Values estimated by a neural network for real and hypothetical materials (not simulated directly):

Compound  Space group  Functional  Result
BeMgSi2As4  I-4  ML-DFT (r2SCAN)  ion-clamped dielectric constant 9.5
La2TiO4CN2  No. 2  ML-hybrid DFT (HSE06)  ion-clamped dielectric constant 4.39
In2TeSe2  No. 109  ML-r²SCAN and r²SCAN+rVV10  ion-clamped dielectric constant 6.01
Al2ZnS4  No. 62  ML-DFT (r2SCAN)  r2SCAN electronic dielectric constant 5.47